These calculated values have been blurred a little, so none is exact.

Our approximate r²SCAN estimate of the GB segregation energy at the energetically preferred site for the Mg impurity in Ir at T = 850 K is -0.8 eV.
For the Si-N pair (SiHf–NO) in HfO2 (Pca2_1) (remark: N_O–Si_Hf(+4) has rearranged away from the named sites), the ε(4+/3+) − E_v expected from approximate r²SCAN is about 0.3 eV.
Based on approximate r²SCAN, the association energy for (Ga_Ge–Si_Ge)^{1-} from Ga_Ge^{1-} + Si_Ge^{0} (energy cost of separating the pair) for Ga on Ge's site next to Si on Ge's site in rutile GeO2 (P42/mnm) is estimated at -0.40 eV.
Density functional theory with approximate r²SCAN puts the impurity segregation energy (interface minus bulk In0.5Ga0.5As) for an interfacial Ge impurity occupying the Al, Ga or In site in the In0.5Al0.5As-on-In0.5Ga0.5As(001) heterostructure (impurity sheet density 1.44×10¹⁴ cm⁻²) at 0.0 eV.
